The numbers that follow are not calculations or measurements: all are machine-learned estimates of what the specified method would give. Some random noise has been added.

Modelling Hf3Si2 (U3Si2 type) on Si(001) with the Pd interstitial at the interface (remark: an idealized interface) with surrogate r2SCAN, one finds that the minimum segregation energy (interface minus semiconductor interior, at the most favourable site) is -1.59 eV.
The predicted interfacial work of separation for a film of Au(111) on rock salt-type KCl(001) with 1.00 ML of B at the interface (remark: not checked against measurements), using surrogate r2SCAN, is 0.28 J/m².
Our surrogate r2SCAN estimate of the relaxed work of separation (impurity left on the energetically preferred surface) for the Ag(111)/MoB2(01-12) (rhombohedral MoB2 structure) junction incorporating 0.75 ML of B (remark: not checked against measurements) is 1.4 J/m².
Density functional theory with surrogate r2SCAN puts the interfacial dopant segregation energy for Nb3Ge on SiGe(110) with an extra Co atom between lattice sites at the interface (remark: an idealized interface) at -2.4 eV.
The defect-defect binding energy obtained with surrogate HSE06 for a defect pair in SiGe, ordered as zinc blende (the real alloy is random) with Hf substituting for Ge next to one S atom in place of a host Ge atom (remark: all defects neutral) is 0.37 eV.
Surrogate r2SCAN work of adhesion (energy per area to part the interface into relaxed surfaces, leaving the impurity where the energy is lower) for an interface holding 10.1 atoms of B per square nanometre between Li(110) and B-ended aluminium diboride-type TiB2(0001) (remark: not checked against measurements): about 3.20 J/m².
